ML-r²SCAN+rVV10 with HSE06 band edges predicts that a film of Cu15Si4 (100) [I-43d] on ZnGa2O4 (100) [Fd-3m] (remark: this method failed a lab check) has an electron Schottky barrier of 0.71 eV. ML-DFT (r2SCAN) gives amorphous Sn56In25Ge19 oxide (remark: a learned potential made the glass) an ε(0) of 14.0. ML-HSE06 with spin–orbit coupling gives an In0.0625Al0.6875Ga0.25As/AlGaP (37.5% Al) heterostructure, (001) orientation, at the in-plane lattice constant of GaP (remark: this method failed a lab check) a valence band step from Al0.375Ga0.625P to In0.0625Al0.6875Ga0.25As of 0.58 eV. ML-r²SCAN+rVV10 gives amorphous Ti46Sr29Al16Zr9 oxide (remark: a learned potential made the glass) a mass per unit volume of 4.08 g/cc. an ML model of the study of a defect (r²SCAN, against HSE06's band edges) predicts that interstitial boron (B_i) in gadolinium oxide (P-3m1) (remark: further charges may be stable) has a formation energy of the defect with the Fermi level at mid-gap, under growth conditions that favour it of 0.75 eV. ML-HSE06 with spin–orbit coupling gives In0.25Al0.75As0.25P0.75/Si on GaAs(001) (remark: this method failed a lab check) a conduction band step from In0.25Al0.75As0.25P0.75 to Si of -0.54 eV. ML-DFT (r2SCAN) gives a TiGa3/Si (111) stack, with Ag segregated at the interface an interfacial energy of 1.12 J/m². ML-r²SCAN+U gives Al1 O6 Sc1 W2 (P1) a heat of formation of -2.64 eV/atom. ML-r²SCAN+rVV10 gives Cl5 Pr1 Rb2 (Pnma) (remark: 4f levels left out) an estimated VBM–CBM gap of 5.14 eV. ML-DFT (r2SCAN) predicts that amorphous zirconium lanthanum aluminum oxide (Zr0.43La0.3Al0.27O1.715) (remark: a learned potential made the glass) has an ε(0) of 20.4. ML-DFT (r2SCAN) predicts that Cu1 K1 Mg2 Po1 Se7 (P21/m) (for T = 300 K) has a phonon thermal conductivity of the isotopically pure crystal of 0.85 W/m-K. ML-r²SCAN+rVV10 predicts that In (101) bonded to CaSnO3 (001) (orthorhombic perovskite type) (remark: this method failed a lab check) has a work of separation of 1.00 J/m².